Calculated results with some random noise added

crystal & space group & case & functional & transition level above valence band (0/-1) [eV] \\
\hline
wurtzite GaN & P63mc & Al–N complex (Al_Ga–N_i) & approximate hybrid DFT (HSE06) & 2.66 \\